Surrogate-model predictions

| Formula | Case | Theory | Fixed-charge binding energy (q = +1) [eV] |
|---|---|---|---|
| 4H-SiC | substitutional N on the C sublattice beside Mg in place of one C atom | ML-estimated HSE06 | 0.71 |